These calculated values have been blurred a little, so none is exact

Crystal & Space group & Case & Functional & Remark & Result \\
\hline
diamond cubic Si & Fd-3m & 1NN complex of interstitial O with S on the Si sublattice & approximate HSE06 & - & complex binding energy for total charge 0 0.63 eV \\
polar orthorhombic HfO2 & - & O vacancy paired with interstitial H & approximate HSE06 & the atom fills the vacancy & transition level above valence band (+1/-1) 4.97 eV \\
theta-Al2O3 & C2/m & Si on Al's site next to interstitial H & approximate HSE06 & - & binding energy with pair and constituents neutral 4.06 eV \\
diamond & - & complex of As substituting for C and a C atom at an interstitial site & approximate HSE06 & - & transition level above valence band (0/-1) 4.37 eV \\
4H-SiC & - & complex of F at a C site and a F_i interstitial & approximate HSE06 & - & +2/+1 level below the conduction band minimum 0.84 eV \\
InGaZnO4 & - & interstitially diffusing Mn in the +3 charge state, ordered crystalline, unpaired electrons: 4 & approximate r2SCAN & In r2SCAN a form with the displaced host atom further from the guest, or the host further rearranged, lies up to 0.1 eV below the lowest compact form & kinetic barrier to long-range diffusion (along [0 1 0]) 0.66 eV \\
α-quartz SiO2 & P3221 & Al in place of one Si atom paired with Mg on the Si site & approximate HSE06 & the host may rearrange around Mg_Si(0) & stabilization energy of the pair in Al_Si(-1) + Mg_Si(0) → Al_Si–Mg_Si(-1) 0.78 eV \\
h-BN & P63/mmc & Be at a B site next to O in place of one N atom & approximate HSE06 & - & charge-neutral pair binding energy 6.68 eV \\
wurtzite GaN & - & first-neighbour pair formed by one N atom in an interstitial position and a single N interstitial & approximate HSE06 & - & binding energy of the pair in charge state +1 1.57 eV \\